Learned estimates of DFT results (not first-principles results).

Formula	Method	Remark	Barrier height for electrons going from the first layer to the second layer [eV]
In0.4375Al0.125Ga0.4375As–Al0.75Ga0.25As0.9375Sb0.0625 heterointerface (substrate: In0.3125Ga0.6875As0.9375P0.0625(001))	ML-HSE06 + SOC	this method failed a lab check	0.53
InP/GaAs0.0625Sb0.9375 on AlAs0.375Sb0.625(001)	ML-HSE06 + SOC	this method failed a lab check	0.44
InP0.25As0.75–In0.375Al0.625As0.8125P0.1875 heterointerface (substrate: GaAs(110))	ML-HSE06 + SOC	this method failed a lab check	0.63
Ga0.25Al0.75As–Ge0.6875Si0.3125 heterointerface (substrate: GaAs(110))	ML-HSE06 + SOC	this method failed a lab check	-0.20
Ga0.3125In0.6875As–Al0.5625Ga0.4375As0.9375P0.0625 heterointerface (substrate: GaAs(001))	ML-HSE06 + SOC	this method failed a lab check	0.85
Ga0.8125In0.1875As–Al0.8125Ga0.1875As0.8125P0.1875 heterointerface (substrate: GaAs(001))	ML-HSE06 + SOC	this method failed a lab check	0.31
Al0.125Ga0.875As/Si0.5625Ge0.4375 on GaAs(001)	ML-HSE06 + SOC	this method failed a lab check	-0.34
Mg0.25Zn0.75Se–ZnTe0.5S0.5 heterointerface (substrate: Si0.5Ge0.5(001))	ML-HSE06 + SOC	this method failed a lab check	0.33
Ge–Al0.75Ga0.25As0.625P0.375 heterointerface (substrate: GaAs(001))	ML-HSE06 + SOC	this method failed a lab check	-0.05
Al0.4375In0.5625P–GaSb0.5As0.5 heterointerface (substrate: GaAs(001))	ML-HSE06 + SOC	this method failed a lab check	0.01
MgS–Al0.75In0.25P heterointerface (substrate: GaAs0.5P0.5(001))	ML-HSE06 + SOC	this method failed a lab check	-0.43
GaAs0.75Sb0.25/Ge on Si(110)	ML-HSE06 + SOC	this method failed a lab check	-0.03
In0.3125Ga0.6875As0.1875Sb0.8125/In0.9375Al0.0625As0.875Sb0.125 on AlSb(001)	ML-HSE06 + SOC	this method failed a lab check	-0.46
GaAs0.4375Sb0.5625/MgS0.25Se0.75 on InP(001)	ML-HSE06 + SOC	this method failed a lab check	0.48
In0.4375Ga0.5625As0.4375Sb0.5625–AlSb heterointerface (substrate: In0.125Al0.875Sb(001))	ML-HSE06 + SOC	this method failed a lab check	1.07
AlSb0.75P0.25–ZnTe0.6875Se0.3125 heterointerface (substrate: InP(001))	ML-HSE06 + SOC	this method failed a lab check	0.10
Ga0.5625Al0.4375As–Ge heterointerface (substrate: In0.1875Al0.8125As(001))	ML-HSE06 + SOC	this method failed a lab check	-0.38
GaSb0.1875As0.8125–GaSb0.0625As0.9375 heterointerface (substrate: GaAs(001))	ML-HSE06 + SOC	this method failed a lab check	-0.04
AlSb–In0.75Al0.25As0.75Sb0.25 heterointerface (substrate: GaAs(001))	ML-HSE06 + SOC	this method failed a lab check	-0.20
Ge0.875Si0.125–Ge0.8125Si0.1875 heterointerface (substrate: Si0.25Ge0.75(001))	ML-HSE06 + SOC	this method failed a lab check	-0.01
In0.5Al0.125Ga0.375As–InAs heterointerface (substrate: InP(001))	ML-HSE06 + SOC	this method failed a lab check	-0.30
ZnTe–InSb0.3125P0.6875 heterointerface (substrate: InAs(001))	ML-HSE06 + SOC	this method failed a lab check	-1.18
Ga0.8125Al0.1875N–In0.25Al0.6875Ga0.0625N heterointerface (substrate: Mg0.0625Zn0.9375O(0001))	ML-HSE06 + SOC	this method failed a lab check	-0.08
Si0.125Ge0.75Sn0.125–Ge0.75Si0.25 heterointerface (substrate: Ge(110))	ML-HSE06 + SOC	this method failed a lab check	0.09